Estimates for ideal, clean interfaces

surrogate r²SCAN+rVV10 gives the L12 VIr$_{3}$(110)/orthorhombic Ir$_{2}$Si(010) interface a work of separation per unit area of 4.9 J/m2.
surrogate r²SCAN+rVV10 predicts that R-3m KNdTe2(10-11) on F-43m GaSb(110) has a work of separation per unit area of 0.3 J/m2.